Estimated by a model fitted to DFT

ML-predicted HSE06 gives a pair made of a Ti-for-Si substitution and a Li interstitial defect in 4H-silicon carbide (remark: shallow levels aren't counted) a donor level (1+/0) above Ev of 2.36 eV.